Properties predicted by machine learning (not calculations).

[ML-r2SCAN shifted to the HSE06 gap] GdZn2B4O8(BO3) (space group Pna2_1, no. 33): refractive index in the long-wavelength limit = 1.7
[ML-r2SCAN shifted to the HSE06 gap] MgTiNi2Sb2 (space group I-42d): refractive index in the long-wavelength limit = 4.5
[ML-r2SCAN shifted to the HSE06 gap] Ca11Y8Si3Ag2S18 (space group I-4): refractive index in the long-wavelength limit = 2.8
[ML-r2SCAN shifted to the HSE06 gap with spin–orbit coupling] Si3H7Br2NO2Pb (space group P2_1/c, no. 14): refractive index in the long-wavelength limit = 1.8